compound & symmetry & theory & remark & predicted lowest direct bandgap [eV] \\
\hline
YbBO3 & C2/c & ML-PBE0 & - & 5.2 \\
orthorhombic lithium vanadium oxide Li25V7O31 & Pnna & ML-r2SCAN & - & 2.7 \\
tetragonal lead lanthanum selenide PbLa2Se4 & I-42d & ML-HSE06 & - & 2.5 \\
rhombohedral sodium scandium telluride NaScTe2 & R-3m & ML-HSE06 & - & 2.3 \\
monoclinic BaSr2Ti2CrAsO11 & P21 & ML-r²SCAN+U & - & 1.8 \\
triclinic C8H15NO6 & P1 & ML-HSE06 & - & 6.4 \\
rhombohedral indium chromium hafnium selenide InCr3HfSe8 & R3m & ML-r2SCAN & - & 0.7 \\
monoclinic lithium thallium rhenium oxide LiTlRe2O8 & P21 & ML-r2SCAN & - & 3.9 \\
hexagonal strontium aluminum nitride Sr3AlN3 & P63/m & ML-r2SCAN & - & 1.1 \\
tetragonal thallium copper manganese sulfide TlCuMnS2 & I-4m2 & ML-HSE06+D3 & - & 2.3 \\
monoclinic Mn(AsH3)2Br2 & C2/m & ML-r²SCAN+U+rVV10 & - & 3.0 \\
monoclinic KRb2SnPb2F15 & C2/c & ML-HSE06 & - & 5.3 \\
Cs2NaYBr6 & Fm-3m & ML-HSE06 & - & 5.5 \\
cubic indium protactinium nitride InPa3N6 & Ia-3 & ML-r²SCANh & - & 2.3 \\
KGaOS & I212121 & ML-HSE06 & - & 4.3 \\
monoclinic Sr6Te5S & C2/m & ML-r²SCAN+rVV10 & - & 2.5 \\
CuPd2Nb2O8 & C2/c & ML-r²SCAN+U & - & 0.8 \\
Ca12Bi7LuC12O48 & R-3 & ML-r²SCANh & - & 4.2 \\
Cs2PuO2Cl4 & C2/m & ML-r²SCAN+U & - & 1.7 \\
rhombohedral rubidium beryllium mercury telluride Rb2Be7HgTe10 & R3m & ML-HSE06 & - & 1.6 \\
orthorhombic cesium scandium antimonide Cs3ScSb2 & Ibam & ML-HSE06 & - & 1.5 \\
triclinic SrNiB2O5 & P1 & ML-HSE06 & - & 5.0 \\
monoclinic C4H8ClN3O & P21/c & ML-HSE06 & - & 5.3 \\
monoclinic sodium cadmium fluoride Na2CdF6 & C2/m & ML-r²SCAN+U & - & 1.4 \\
orthorhombic scandium tantalate & Pbca & ML-HSE06 & - & 5.3 \\
cubic RbH3S3F22 & P213 & ML-HSE06 & - & 8.8 \\
orthorhombic rubidium sodium lithium oxide RbNa2LiO2 & Fddd & ML-HSE06 & - & 3.8 \\
monoclinic Ta2N3Cl & P21 & ML-r2SCAN & - & 1.9 \\
monoclinic RbSr2Y3In2Ge5Te14 & P21/c & ML-HSE06 & - & 1.2 \\
orthorhombic magnesium tantalum aluminum oxide MgTa2Al6O15 & F222 & ML-r2SCAN & - & 4.3 \\
orthorhombic yttrium aluminum gallium nitride YAlGaN3 & Pna21 & ML-HSE06 & - & 3.8 \\
rhombohedral strontium terbium scandium oxide Sr3TbScO6 & R-3c & ML-r2SCAN & 4f levels left out & 4.3 \\